compound	symmetry	method	direct-transition absorption onset at α = 1 × 10⁴ cm⁻¹ [eV]
MgCu6As2O10	Cm	ML-r2SCAN shifted to the HSE06 gap	2.11
BiKOSe	P2_1/c	ML-r2SCAN shifted to the HSE06 gap	2.50
CsCrTiO4	Pccm	ML-r2SCAN shifted to the HSE06 gap	4.31
Sr3CdS4	Pm-3m	ML-r2SCAN shifted to the HSE06 gap with spin–orbit coupling	1.87
ZnMnV4O12	C2	ML-r2SCAN+U shifted to the HSE06 gap	2.71
HgNbS3	C2/c	ML-r2SCAN shifted to the HSE06 gap	1.36
PSSe2	P1	ML-r2SCAN+rVV10 shifted to the HSE06 gap	2.50
La2YLiS5	Pnma	ML-r2SCAN shifted to the HSE06 gap	2.71